1. interface between gallium (010) and lanthanum phosphate (010) (monazite structure): ML-r2SCAN+rVV10 with HSE06 band edges n-type SBH 3.5 eV